Calculated results with some random noise added

Formula, Symmetry, Case, Theory, Result
alpha-Al2O3, R-3c, nearest-neighbor pair of substitutional Ca on the Al sublattice and Ca in place of one Al atom, approximate HSE06, pair binding energy at total charge 0 1.25 eV
monoclinic HfO2, -, single Ta atom replacing Hf adjacent to the Y_Hf substitutional defect, approximate HSE06, binding energy for Ta_Hf(+1) + Y_Hf(0) → Ta_Hf–Y_Hf(+1) 0.55 eV